* glassy Si₁₉.₄Al₁₆.₃Y₃.₁O₄₇.₇N₁₃.₅: an ML model of a learned potential mass density 2.94 g/cm³
* NiPb/a-HfO₂: ML-r²SCAN (remark: a learned potential made the glass) work of separation W_sep without relaxation 0.20 J m-2